Output of a DFT surrogate for materials that may not exist:

We ran ML-r2SCAN+rVV10 on a (100) slab of Mg2Sn3Se5O3 in P213 and found that its ionization potential is 6.0 eV.
We ran ML-r2SCAN on a (100) slab of Tl2GeZrTe4 in C2/c and found that its ionization potential is 4.0 eV.
We ran ML-r2SCAN on the (0001) surface of Cs2GeI6 in P63/mmc and found that its ionization potential is 5.8 eV.
When a (001) slab of Cd3Sb2S6 in C2/m is calculated with ML-r2SCAN, the ionization potential is 5.2 eV.
When a (131) slab of CsEr2Ag3Te5 in Cmcm is calculated with ML-r2SCAN (remark: 4f levels left out), the ionization potential is 4.8 eV.
When the (010) surface of Ga5Sb3Te3 in Cm is calculated with ML-r2SCAN, the ionization potential is 5.0 eV.
We ran ML-r2SCAN+rVV10 on a (100) slab of Ca2NbVO6 in P21/c and found that its ionization potential is 3.8 eV.
When the (100) surface of NiY2S4 in Pnma is calculated with ML-r2SCAN, the ionization potential is 5.8 eV.
We ran ML-r2SCAN+rVV10 on a (100) slab of InAsSe3 in P21/c and found that its ionization potential is 5.7 eV.
We ran ML-r2SCAN on a (02-21) slab of Sr3CaBe8(PO4)8 in P-3 and found that its ionization potential is 7.0 eV.
When a (114) slab of KIn4As3Se2 in P-4m2 is calculated with ML-r2SCAN, the ionization potential is 4.9 eV.
We ran ML-r2SCAN on a (0001) slab of Ca4BaTe5 in P3 and found that its ionization potential is 4.2 eV.
When a (100) slab of C6H7ClN4O2 in I-42m is calculated with ML-r2SCAN+rVV10, the ionization potential is 6.0 eV.
When a (101) slab of ScF3 in P4/nmm is calculated with ML-r2SCAN, the ionization potential is 9.9 eV.
We ran ML-r2SCAN on a (110) slab of Rb2MgGe4 in Cmcm and found that its ionization potential is 2.9 eV.
When the (0001) surface of CaBTiN3 in P63/m is calculated with ML-r2SCAN, the ionization potential is 3.3 eV.